Learned estimates of DFT results (not calculations).

crystal	space group	theory	shear modulus [GPa]
TiGa₄InSc₃BeO₁₅	No. 4	ML-r2SCAN	79